Estimates for ideal, clean interfaces

compound & theory & remark & ideal work of separation [J m-2] \\
\hline
Cmce CoGe2(201) on P-4m2 InGaP2(112) [zincblende (110)] & ML-r2SCAN+rVV10 & this method failed a lab check: work of separation & 1.29 \\
Ir(110)/HfS3(001) stack & ML-r2SCAN+rVV10 & this method failed a lab check: work of separation & 1.83 \\
YbIn(100)/VB2(10-12) stack & ML-r2SCAN+rVV10 & - & 3.01 \\
NiS(11-20)/Ba3As14(010) stack & ML-r2SCAN+rVV10 & this method failed a lab check: work of separation & 0.72 \\
Ga(100)/Sr2NI(11-20) stack & ML-r2SCAN+rVV10 & this method failed a lab check: work of separation & 1.13 \\
CsBr(110)/SrF2(110) stack & ML-r2SCAN+rVV10 & - & 0.67 \\
Bi2O2Se(103)/BeTe(110) stack & ML-r2SCAN+rVV10 & - & 0.7 \\
Pd(111)/BaCu2O2(001) stack & ML-r2SCAN+rVV10 & this method failed a lab check: work of separation & 1.48 \\
I4/mcm Hf2Si(101) on Cmcm BaPd(111) & ML-r2SCAN+rVV10 & - & 2.25 \\
Cr(110) bonded to B-ended CuAl2-type Ta2B(001) & ML-r2SCAN+rVV10 & this method has passed no lab check, and failed one on pairs that react & 4.75 \\
rock-salt NbN(100)/NdGa2(0001) stack & ML-r2SCAN+rVV10 & - & 1.96 \\
Ta2C(0001)/A15 W(111) stack & ML-r2SCAN+rVV10 & - & 5.67 \\
Cmcm Pd3S(110) on P213 RhSi(100) & ML-r2SCAN+rVV10 & - & 2.94 \\
YSi(111)/rhombohedral BaTiO3(11-20) stack & ML-r2SCAN+rVV10 & this method failed a lab check: work of separation & 1.44 \\
V3Sb(100)/WB(001) stack & ML-r2SCAN+rVV10 & - & 4.13 \\
Pm-3m FeNi3(111) on P-4m2 CdZnTe2(100) [zincblende (110)] & ML-r2SCAN+rVV10 & this method failed a lab check: work of separation & 1.61 \\